formula  space group  case  theory  isochoric heat capacity Cv [MJ/(m³ K)]
dysprosium cobaltate  #2  at T = 300 K  ML-DFT-r2SCAN  2.96
CoTiGa₂O₆  #146  at T = 300 K  ML-r²SCAN+U  3.13
Ca2Sb2O7  Imma  at 300 K  ML-DFT-r2SCAN  2.46
KLiRuCl₆  #163  at T = 300 K  ML-r²SCAN+rVV10  1.51
CdZn₃(CO₃)₄  #148  at T = 300 K  ML-DFT-r2SCAN  2.64
EuCaAsF  #2  at T = 300 K  ML-DFT-r2SCAN  1.67
ZnPdScO₄  #15  at T = 300 K  ML-DFT-r2SCAN  2.77
Mg₂RhSbO₆  #14  at T = 300 K  ML-DFT-r2SCAN  2.95